orthorhombic MgSrK3TeH5 in Cmc21, no. 36 by ML-r2SCAN and HSE06 -> static dielectric constant 7.8
monoclinic Mo3Ga2K2TeO16 in P2, no. 3, neutral O vacancy, O-rich chemical potentials by ML-r2SCAN -> formation energy 1.58 eV
orthorhombic KCsSe in Pnma, no. 62 by ML-r2SCAN+rVV10 -> electron effective mass 0.30 electron masses
tetragonal Fe38PbO39 in I4/m, no. 87 by ML-r2SCAN -> formation energy -1.36 eV per atom
ML BiOI/Ti(10-11) interface by ML-r2SCAN+rVV10 with HSE06 band edges (remark: this method failed a lab check) -> electron barrier -0.67 eV
GaAs/In0.25Al0.3125Ga0.4375N heterostructure, strained to Mg0.125Zn0.875O (0001) by ML-HSE06+SOC (remark: this method failed a lab check) -> hole barrier from the first layer into the second 0.93 eV
Cu2As on AlAs(001) by ML-r2SCAN with HSE06 band edges (remark: this method failed a lab check) -> electron barrier 1.01 eV
orthorhombic SrYbCsO3 in Cmcm, no. 63 by ML-r2SCAN -> predicted band gap 0.67 eV
Cd4HfTi3O12 in I4mm by ML-r2SCANh (remark: without LO-TO splitting) -> highest zone-center phonon 817 cm⁻¹
triclinic Mo2WTa2O14 in P-1, no. 2, migration of the W interstitial, ion charge: 1, path: the easiest by ML-r2SCAN+rVV10 on a learned potential's paths -> migration barrier 1.89 eV
orthorhombic S2RhPt7 in Cmmm, no. 65 by ML-r2SCAN -> formation energy -0.05 eV per atom
cubic cesium fluoride (CsF) in Fm-3m, no. 225, (100) surface plane by ML-r2SCAN -> ionization energy 5.71 eV